Surrogate-model predictions

Crystal	Symmetry	System	Method	Remark	Result
HfO2	Pca21	W on Hf's site next to interstitial K	ML-estimated HSE	shallow levels aren't counted	transition level above valence band (+3/+2) 2.89 eV
4H-SiC	P63mc, No. 186	Sb incorporated on the Si sublattice next to interstitial vanadium	ML-HSE	shallow levels aren't counted	transition level above valence band (+2/+1) 1.79 eV
alpha-Al2O3	R-3c, No. 167	vacancy–Na complex (V_{Al}–Na_{i})	surrogate HSE	shallow levels aren't counted	transition level above valence band (-1/-2) 1.63 eV
quartz (SiO2)	P3221, No. 154	Re–F complex (Re_{Si}–F_{i})	surrogate HSE	shallow levels aren't counted	transition level above valence band (-1/-2) 7.28 eV